## TaRh$_{3}$–GaAs(100) interface
ML-DFT (r2SCAN) results
specific interfacial energy: 0.77 J/m^2

## intermetallic Hf$_{4}$In$_{16}$PdRh (C2/m, monoclinic)
ML-DFT (r2SCAN) results
B$_{0}$: 80 GPa

## TaSiTiON glass (18.4 at.% Ta, 15.2 at.% Si, 1 at.% Ti, 39.2 at.% O and 26.1 at.% N)
ML-DFT (r2SCAN) results
remark: a learned potential made the glass
estimated gap with tail states: 2.30 eV

## interface between Rh(001) and orthorhombic perovskite-type LaScO$_{3}$(100)
ML-r²SCAN+rVV10 with HSE06 band edges results
Schottky barrier Φ$_{n}$: 2.67 eV

## GaInFeSe$_{3}$S (P1, triclinic)
ML-r²SCAN+rVV10 results
remark: without LO-TO splitting
highest optical phonon frequency at Γ: 322 cm-1

## VNi$_{2}$–Ga$_{2}$AsP(110) interface
ML-DFT (r2SCAN) results
specific interfacial energy: 0.79 J/m^2

## ScSb–Si(111) interface, with segregated Mo
ML-DFT (r2SCAN) results
specific interfacial energy: 0.73 J/m^2

## SnO$_{2}$(110) (P4$_{2}$/mnm) with a NdAlO$_{3}$(11-20) (R-3c) overlayer, fit 2
ML-r²SCAN+rVV10 with HSE06 band edges results
remark: 4f levels left out
valence band offset of NdAlO$_{3}$ with respect to SnO$_{2}$: 0.08 eV

## ZnBaSbP (P4/nmm, tetragonal), (112) facet
an ML model of the study of adsorption in HSE06 (starting from r²SCAN's structures) results
H adsorption energy (HSE06): -0.04 eV

## SnCa/a-HfSiO$_{4}$ interface
ML-DFT (r2SCAN) results
remark: a learned potential made the glass
work per unit area to separate the interface without relaxation: 1.79 J/m^2

## single-layer PdSe$_{2}$/Ti(0001)
ML-r²SCAN+rVV10 with HSE06 band edges results
remark: this method failed a lab check
Schottky barrier Φ$_{n}$: 1.20 eV

## In0.4375Ga0.5625As/Al0.75Ga0.25As0.9375Sb0.0625 on Ge(110)
ML-HSE06 with spin–orbit coupling results
remark: this method failed a lab check
conduction band offset of Al$_{0.75}$Ga$_{0.25}$As$_{0.9375}$Sb$_{0.0625}$ with respect to In$_{0.4375}$Ga$_{0.5625}$As: 0.45 eV